A fitted model's guesses for known or invented materials (not calculations).

## monoclinic Ga2Se3(010)/tetragonal Ba2ZrO4(001) interface
ML-r²SCAN+rVV10 with HSE06 band edges results
valence-band edge of Ga2Se3 above that of Ba2ZrO4: 1.41 eV

## cubic NaI(110)/tetragonal Ba2ZnN2(001) interface
ML-r²SCAN+rVV10 with HSE06 band edges results
valence-band edge of NaI above that of Ba2ZnN2: -2.51 eV

## Cmc21 Rb2Se3(110) on Pm-3m LaAlO3(100)
ML-r²SCAN+rVV10 with HSE06 band edges results
valence-band edge of Rb2Se3 above that of LaAlO3: 1.83 eV

## trigonal Ag2BaS2(0001)/cubic Cu2O(111) interface
ML-r²SCAN+rVV10 with HSE06 band edges results
valence-band edge of Ag2BaS2 above that of Cu2O: -0.57 eV

## trigonal Ge2Sb2Te5(0001)/cubic PbF2(110) interface
ML-r²SCAN+rVV10 with HSE06 band edges results
valence-band edge of Ge2Sb2Te5 above that of PbF2: 2.57 eV

## cubic MgIn2S4(100)/SiO2(101) (P41212) interface
ML-r²SCAN+rVV10 with HSE06 band edges results
valence-band edge of MgIn2S4 above that of SiO2: 2.19 eV

## Ama2 Sr2SnS4(100) on P-3m1 ZrS2(0001)
ML-r²SCAN+rVV10 with HSE06 band edges results
valence-band edge of Sr2SnS4 above that of ZrS2: 0.67 eV

## I4/mmm Ba3In2O6(001) on Fd-3m Ge(100)
ML-r²SCAN+rVV10 with HSE06 band edges results
valence-band edge of Ba3In2O6 above that of Ge: -2.46 eV

## tetragonal HfSiO4(110)/rhombohedral Sb2Te2Se(0001) interface
ML-r²SCAN+rVV10 with HSE06 band edges results
valence-band edge of HfSiO4 above that of Sb2Te2Se: -4.75 eV

## P63/mmc MoS2(0001) on P63/mmc Na3P(0001)
ML-r²SCAN+rVV10 with HSE06 band edges results
valence-band edge of MoS2 above that of Na3P: -0.73 eV

## I-42d CuAlSe2(101) on Pmna PdP2O6(210)
ML-r²SCAN+rVV10 with HSE06 band edges results
valence-band edge of CuAlSe2 above that of PdP2O6: 1.20 eV

## trigonal BaZnO2(10-10)/tetragonal ScVO4(101) interface
ML-r²SCAN+rVV10 with HSE06 band edges results
valence-band edge of BaZnO2 above that of ScVO4: 1.11 eV